Estimates, from a fitted model

# ML-estimated lattice contribution to the thermal conductivity [W m⁻¹ K⁻¹]; ML-estimated volume per atom [Å³]; ML-estimated incompressibility [GPa]; ML-estimated melting point [K]
Bi<sub>2</sub>SeBr is 0.77 31.6 35.8 753
Sr<sub>5</sub>Ga<sub>2</sub>P<sub>6</sub> is 2.0 25.6 53 1544
CsSnAs is 1.4 35.7 24.9 928
Sn<sub>0.45</sub>Ca<sub>0.55</sub>Se is 1.2 26.9 46.5 1366
CrTe5I3 is 0.73 34.6 18.4 723
ReOS is 37 13.84 188 1766
ZnAg<sub>2</sub>GeTe<sub>4</sub> is 0.8 29.6 42.5 940
Mg<sub>6</sub>Hg<sub>9</sub>P<sub>10</sub> is 1.1 21.0 57 965